formula	space group	case	method	result
wurtzite-derived Zn$_{3}$MoN$_{4}$	-	at T = 300 K	ML-r2SCAN	κ$_{ph}$ 31.7 W/(m K)
monoclinic cadmium(II) iodide	P2/c, monoclinic	at T = 300 K	ML-r²SCAN+U+rVV10	median τ$_{ph}$ (heat carriers) 7.9 ps